formula; symmetry; functional; remark; result
cubic Ge(100)/cubic ErNiSb(110); -; ML-r2SCAN+rVV10 with HSE06 band edges; 4f levels left out; valence offset (film less substrate) 0.17 eV
In₂GeS₅; P1̄; ML-r2SCAN+rVV10; -; formation energy -0.61 eV/atom
Cu₂Si₃Sn₂S₁₁; R3̄; ML-r2SCAN+rVV10 and HSE06; -; static dielectric constant 9.7
LuNi₃B₂; Cmmm; ML-r²SCAN; -; bulk modulus 204 GPa